Machine-learning estimates, not calculations

Calculations on NiS(11-20) (R3m) covered by TiAl(110) (P4/mmm) with ML-estimated r²SCAN+rVV10 yield an interface separation energy of 3.1 J m⁻². With ML-estimated r²SCAN+rVV10, we obtain for Pnma Ni3B(001) on Fd-3m YNi2(100) an interface separation energy of 4.3 J m⁻².